BaAu2Te2S6 in P-1 | ML-HSE06 | estimated energy gap 2.18 eV